Predictions of a model fitted to DFT for real and hypothetical materials (not first-principles results):

crystal	symmetry	case	theory	remark	result
Ca3Fe2Se6O18	R-3c, no. 167	neutral missing oxygen atom (v_{O}), in the oxygen-rich limit	ML-r2SCAN+U	-	formation energy 2.45 eV
B2Se3	Cc, no. 9	-	ML-r2SCAN	-	electronic permittivity by r2SCAN 7.52
GaSb/In0.1875Ga0.8125As0.25Sb0.75 on a (001) InP substrate	-	-	ML-HSE06 + spin-orbit coupling	this method failed a lab check	electron barrier from the first layer into the second -0.34 eV
Pt(100)/YF3(010) interface	-	-	ML-r2SCAN+rVV10 with HSE06 band edges	this method failed a lab check	electron barrier 4.59 eV
Au4AgMg2Y	R-3m, no. 166	-	ML-r2SCAN	-	mean linear thermal expansion at 300 K 17.5 ppm/K
Sn15Ag	P-1, no. 2	(001) facet	ML-r2SCAN+rVV10	-	surface energy 0.67 J/m²
Pd3Pb/AlGaN2(000-1) interface	-	-	ML-r2SCAN with HSE06 band edges	this method failed a lab check	electron barrier 2.91 eV
Ag(111) bonded to V2O5(001) (shcherbinaite structure)	-	-	ML-r2SCAN+rVV10	this method failed a lab check	work of separation 0.81 J/m²
stack of two Cd(OH)2 monolayers	-	-	ML-r2SCAN+rVV10	this method failed a lab check	work of separation 0.549 J/m²
monolayer BiOCl on AuIn2(111)	-	-	ML-r2SCAN+rVV10	-	unrelaxed work of separation 0.27 J/m²
Fe4Ge3O12	I4122, no. 98	-	ML-r2SCAN	-	mean lattice thermal conductivity with one isotope of each element at 300 K by the Boltzmann equation in r2SCAN 7.6 W/(m K)
Tl2H2Te	R-3m, no. 166	native hydrogen interstitial (H_{i}), growth conditions giving the lowest defect formation energy	ML-r2SCAN with HSE06 band edges	further charges may be stable	formation energy with Fermi level in mid gap 1.33 eV
a-Ge21Te36Se43 (at.%)	-	-	ML-r2SCAN+rVV10	a learned potential made the glass	density 4.77 g/cm³
RbCuS2	Cmcm	-	ML-r2SCAN	-	shear modulus 8.6 GPa
4H-SiC/a-Si0.8Zr0.2O2 interface	-	-	ML-r2SCAN with hybrid band edges	a learned potential made the glass; this method failed a lab check	electron barrier 2.38 eV
Sr3SnO(100) with a SrCu2O2(100) overlayer	-	-	ML-r2SCAN+rVV10	this method failed a lab check	work of separation 1.63 J/m²